# Predictions of a model fitted to DFT for possibly hypothetical materials

| Formula | Space group | Theory | Plasma frequency ωp [eV] |
|---|---|---|---|
| Au₃Rh₉Sn₂Ho₃Sr | P-3m1 | ML-r²SCAN | 3.05 |
| SrIrSn2 | P21/m | ML-r²SCAN | 3.88 |
| SnMoV₂ | P4₂/mmc | ML-r²SCAN | 2.06 |
| ScPd3Ga2 | P63/mmc | ML-r²SCAN | 4.92 |
| HfNiLa₂S₅ | Cmc2₁ | ML-r²SCAN | 0.49 |
| PtPd₇Ga₄Sr₂₀ | I4/mcm | ML-r²SCAN | 1.60 |
| Ir₄MgBa₂Si₄ | Cmcm | ML-r²SCAN | 2.36 |
| YV11Ge | C2/m | ML-r²SCAN | 2.19 |